VIrSi in F-43m, Va$_{V}$ migration, path: the easiest by ML-r2SCAN on a learned potential's paths → diffusion energy barrier 2.11 eV
Tl$_{2}$SiSe$_{2}$S in C2/m, (20-1) slab, from the bulk band edges by ML-r2SCAN+rVV10 → valence band maximum below the vacuum level 4.95 eV
Ba$_{2}$VSe$_{4}$ in P2$_{1}$/m, (10-1) slab, from the bulk band edges by ML-r2SCAN+rVV10 → valence band maximum below the vacuum level 3.30 eV
Ba$_{2}$OS in P4/nmm, (100) slab, from the bulk band edges by ML-HSE → valence band maximum below the vacuum level 4.39 eV
PbCd$_{2}$TiO$_{6}$ in R3 by ML-r²SCAN → CBM effective mass 0.34 m0
Ca3Mg2WSi2O12 in I41/acd by ML-r²SCAN → CBM effective mass 4.4 m0
amorphous Pb36Si26Y20Bi18 oxide by ML-r²SCAN (remark: a learned potential made the glass) → ε$_{s}$ 16.7
K$_{2}$BaTa$_{2}$Bi$_{7}$O$_{6}$ in P4$_{2}$/mmc by ML-r²SCAN → room-temperature resistivity 30.8 μΩ cm
In0.125Ga0.875Sb/InSb on GaSb(001) by ML-HSE06+SOC (remark: this method failed a lab check) → E$_{v}$(In$_{0.125}$Ga$_{0.875}$Sb) - E$_{v}$(InSb) -0.27 eV
ThAg$_{5}$ in C2/m by ML-r²SCAN → free-carrier plasma frequency 4.10 eV
ScY$_{5}$ in P-62m by ML-r²SCAN → ΔE$_{f}$ 0.02 eV atom⁻¹
ML MoTe$_{2}$ covered by a-Pr$_{0.7}$Ga$_{0.3}$O$_{1.5}$ by ML-r2SCAN with hybrid band edges (remark: a learned potential made the glass; this method failed a lab check; 4f levels left out) → conduction band offset (CBO, barrier for electrons) 2.58 eV
ZrI$_{2}$ in P2$_{1}$/m by ML-r2SCAN and r2SCAN+rVV10 → static dielectric constant κ 13.4
LuPdSi in Pnma by ML-r²SCAN → bulk modulus B$_{0}$ 131 GPa
Fd-3m MgAl2O4(100) on Fd-3m Lu2Sn2O7(110) by ML-r2SCAN+rVV10 with HSE06 band edges → E$_{v}$(MgAl$_{2}$O$_{4}$) - E$_{v}$(Lu$_{2}$Sn$_{2}$O$_{7}$) -0.70 eV
Ra(GeO)$_{2}$(AsO$_{4}$)$_{2}$ in P2$_{1}$/c by ML-r2SCAN+U → ΔE$_{f}$ -1.92 eV atom⁻¹
Bi$_{2}$S$_{3}$ in P2$_{1}$/c, substitutional Te on the Bi site (Te$_{Bi}$) by ML-HSE (remark: further charges may be stable) → (1+/0) donor level above the valence band 1.55 eV
SnGe$_{2}$O$_{5}$ in P2$_{1}$/c by ML-r2SCAN+rVV10 → modulus of rigidity 29.8 GPa
BaCo in R-3m, (0001) surface by an ML model of the study of adsorption in HSE06+D4 (starting from r2SCAN's structures) → E$_{ads}$ of OH (HSE06+D4) -1.90 eV
Ir2Si on InAlAs2(001) by ML-r²SCAN → interfacial energy γ 0.95 J m⁻²
AlGaAs$_{2}$(001)–ScZn$_{12}$ interface by ML-r²SCAN → interfacial energy γ 0.58 J m⁻²
InAs(001)–YPd$_{3}$ interface by ML-r²SCAN → interfacial energy γ 0.33 J m⁻²
RuAl(110)/YSi(010) by ML-r2SCAN+rVV10 (remark: this method failed a lab check) → interfacial work of separation 2.78 J m⁻²
Y$_{3}$Rh$_{8}$In in R3m by ML-r²SCAN → modulus of rigidity 59 GPa
amorphous Zr$_{0.38}$Si$_{0.29}$B$_{0.17}$Sr$_{0.16}$O$_{1.09}$N$_{0.44}$ by ML-r2SCAN with HSE06's shift (remark: a learned potential made the glass; this method failed a lab check) → estimated optical gap E$_{opt}$ from Tauc extrapolation 3.95 eV
Hg$_{0.375}$Zn$_{0.5}$Cd$_{0.125}$Te/Cd$_{0.6875}$Mg$_{0.3125}$S$_{0.1875}$Te$_{0.8125}$ heterojunction on a (110) CdTe substrate by ML-HSE06+SOC (remark: this method failed a lab check) → E$_{v}$(Hg$_{0.375}$Zn$_{0.5}$Cd$_{0.125}$Te) - E$_{v}$(Cd$_{0.6875}$Mg$_{0.3125}$S$_{0.1875}$Te$_{0.8125}$) 0.49 eV
NaNbO$_{3}$/LaAlO$_{3}$ heterojunction on a (001) Sr$_{0.5}$Pb$_{0.5}$Ti$_{0.75}$Ge$_{0.25}$O$_{3}$ substrate by an ML model of a dielectric-dependent hybrid+SOC (remark: this method failed a lab check) → E$_{v}$(NaNbO$_{3}$) - E$_{v}$(LaAlO$_{3}$) -0.10 eV
amorphous Se$_{50}$Ge$_{35}$As$_{15}$ by ML-HSE (remark: a learned potential made the glass) → estimated E$_{g}$ excluding tail states 1.90 eV
4H-SiC(000-1)–ZrW$_{2}$ interface by ML-r2SCAN with HSE06 band edges (remark: this method failed a lab check) → n-type Schottky barrier height 1.61 eV
Nb6AlAu4S10 in P-3, (10-10) surface by ML-r²SCAN → WF 4.67 eV
In$_{0.5}$Ga$_{0.5}$P/ZnSe heterojunction on a (110) GaAs substrate by ML-HSE06+SOC (remark: this method failed a lab check) → E$_{c}$(ZnSe) - E$_{c}$(In$_{0.5}$Ga$_{0.5}$P) -0.08 eV
Ho$_{5}$Os$_{2}$Te$_{2}$ in Cmce by ML-r²SCAN → bulk modulus B$_{0}$ 70 GPa